Machine-learning estimates for real and hypothetical materials

Compound, Space group, Functional, Reflectivity for light of wavelength 550 nm [%]
SrRh2Al2, I4/mmm, ML-r²SCAN, 57.9
Ca9TlGa27Pt6, Pmm2, ML-r2SCAN+rVV10, 58.3
Ta5Mo4Rh, P4/mmm, ML-r²SCAN, 56.4
Sr4Ca4Zn6Ir, P-6m2, ML-r²SCAN, 61.0
Ca3Ga3Cu23Ag2, I4mm, ML-r²SCAN, 67.4
Ca9Mg6V10Mo6Au9, I4mm, ML-r²SCAN, 56.7
Sc3ZrP4, Cmmm, ML-r²SCAN, 39.7
V6IrGe, Pm-3, ML-r²SCAN, 65.2